ML estimates for materials that may not exist (not first-principles results)

Q: What does ML-r²SCAN+rVV10 give for amorphous SiB:H (4 at.% Si, 89 at.% B and 7 at.% H, density 2.959 g/cm³) (remark: a learned potential made the glass)?
A: The energy of formation from the elements is 0.31 eV/atom.

Q: What does ML-r²SCAN+U give for FeO5ScZn2 (space group P6_3/mmc)?
A: The G is 60 GPa.

Q: What does ML-r²SCAN+rVV10 give for the titanium nitride (110)–single-layer WSSe (S side down) interface?
A: The unrelaxed work of adhesion is 1.18 J/m2.

Q: What does ML-DFT-PBEsol give for the PtRu3 (10-11) surface (space group P6_3/mmc)?
A: The WF is 4.91 eV.

Task: estimate the ML-DFT-r2SCAN result for V3Cr on top of amorphous hafnium oxide (remark: a learned potential made the glass).
Answer: unrelaxed W_sep 3.40 J/m2

Q: What does ML-r²SCAN+rVV10 give for hexagonal InGaO3(11-20) grown on rhombohedral RbLaO2(0001), lattice match 2 (remark: this method failed a lab check)?
A: The ideal work of separation is 0.48 J/m2.

Task: estimate the ML-DFT-HSE06 result for BaCaO8S2 (space group C2/m).
Answer: high-frequency dielectric constant 2.45

Task: estimate the ML-r²SCAN+rVV10, without spin-orbit coupling, over all directions result for Np2AgPO9 (space group Cm).
Answer: effective mass of electrons 9.0 m₀

Task: estimate the ML-DFT-r2SCAN result for BiMn2NbO6 (space group P2_1/c).
Answer: effective mass of electrons 1.02 m₀

Task: estimate the ML-r²SCAN+rVV10 with HSE06 band edges result for monolayer PbI2 on VTe2 (remark: this method failed a lab check).
Answer: n-SBH 0.61 eV

Task: estimate the ML-r²SCAN+D4 result for HgRu2 (space group Cmcm).
Answer: G 48.8 GPa

Task: estimate the ML-r²SCAN and r²SCAN+rVV10 result for In7AsP6 (space group Cmc21).
Answer: static relative permittivity 12.5